Estimated by a model fitted to DFT

We ran estimated r2SCAN+rVV10 on the TbZn(100)/IrO2(110) interface and found that its work of separation is 5.52 J/m².